Machine-learning estimates, not calculations

We ran ML-HSE06 hybrid DFT on the complex formed by carbon substituting for gallium and vanadium at an interstitial site in wurtzite GaN in P6_3mc and found that its binding energy (positive if they attract) (C_Ga(+1) + vanadium_i(0) → C_Ga–vanadium_i(+1)) is 2.21 eV.
When the (F_{C}–Cu_{i}) defect complex in 4H-SiC in P6_3mc is calculated with ML-predicted HSE06 hybrid DFT, the binding energy (positive if they attract) (F_C(0) + Cu_i(-1) → F_C–Cu_i(-1)) is 2.15 eV.
We ran surrogate HSE06 hybrid DFT on the (Mo_{Hf}–Ta_{Hf}) defect complex in monoclinic HfO2 in P2_1/c and found that its binding energy (positive if they attract) (Mo_Hf(0) + Ta_Hf(0) → Mo_Hf–Ta_Hf(0)) is 0.23 eV.